Estimates, from a fitted model

Columns: ML-estimated volume per atom [Å³/atom]; ML-estimated formation enthalpy [eV/at.]; ML-estimated melting point [K]; ML-estimated Debye temperature [kelvin]
Mg₀.₀₃₅Zr₀.₀₃₂₂Hf₀.₀₀₂₈Al₀.₉₃N 10.70, -1.6, 2400, 874
ZnAs₂Cl₁₂ 27.8, -0.79, 330, 161
AgPS₂ 20.5, -0.26, 820, 203
YAsSe 22.1, -1.6, 1900, 311
Er4InNi2Si4 18.59, -0.8, 1700, 340
Sr5N3H 21.3, -0.73, 1300, 290
KInP₂S₆ 24.3, -0.70, 930, 203
Mg3Bi2Te6 [R-3m] 30.6, -0.59, 1100, 193